Properties predicted by machine learning for real and hypothetical materials

[ML-r2SCAN meta-GGA] Se53S47 glass (at.%) (remark: a learned potential made the glass): static dielectric constant = 6.25
[ML-r2SCAN meta-GGA] BaPt2ZnFe (#119): plasma frequency = 2.93 eV
[ML-r2SCANh] Ba3MgO4 (#62): estimated band gap = 4.47 eV
[ML-r2SCAN+rVV10] ZnO–SnO2–Al2O3 glass (72.3 mol% ZnO, 21.3 mol% SnO2, 6.4 mol% Al2O3) (remark: a learned potential made the glass): formation energy = -1.83 eV/atom